Machine-learning estimates, not calculations

## polar orthorhombic HfO2, Co_i defect with Lu at a site normally held by Hf as its nearest neighbour
ML-HSE06 results
binding energy (positive if they attract) (Fermi level at the host's own trapped hole's level): 0.35 eV

## zinc-blende GaAs, Mn_Ga-Fe_i pair
estimated HSE06 results
binding energy (Fermi level at the valence band's top): 0.34 eV

## bixbyite In2O3, Ti atom occupying an In site next to a Mn atom at an interstitial site
ML-HSE06 results
neutral-state association energy: 0.17 eV

## 4H-SiC, Pd on the C sublattice paired with B occupying one C site at nearest-neighbour distance
estimated HSE06 results
association energy for B_C(-1) + Pd_C(+1) → B_C–Pd_C(0): 0.91 eV

## alpha-Al2O3, P_Al-Si_O pair
ML-predicted HSE06 results
defect-pair binding energy for P_Al(-2) + Si_O(-2) → P_Al–Si_O(-4): 1.2 eV

## β-Ga2O3, substitutional Ba on the Ga site paired with the Cl-on-O substitution at nearest-neighbour distance
ML-predicted HSE06 results
complex binding energy for total charge +1: 0.42 eV

## c-silicon, pair made of a vanadium interstitial defect and a substitutional silver atom
estimated HSE06 results
binding energy (positive if they attract) (Fermi level at the conduction band's bottom): 1.89 eV

## InGaZnO4 [P2/m], nearest-neighbor pair of yttrium in place of one indium atom and hafnium substituting for indium, an ordered alloy
ML-HSE06 results
neutral-state association energy: 0.15 eV

## diamond, first-neighbour pair formed by the Cu_i defect and an extra H atom between lattice sites
surrogate HSE06 results
binding energy associated with Cu_i(0) + H_i(-1) → Cu_i–H_i(-1): 1.16 eV

## β-Si3N4 [P63/m, hexagonal], niobium substituting for silicon paired with vanadium at an interstitial site
ML-estimated HSE06 results
binding energy (positive if they attract) (Nb_Si(0) + vanadium_i(0) → Nb_Si–vanadium_i(0)): 1.69 eV

## zinc-blende InP [F-43m], complex of the P vacancy and N substituting for P at nearest-neighbour separation
ML-estimated HSE06 results
binding energy (positive if they attract) (between neutral defects): 0.19 eV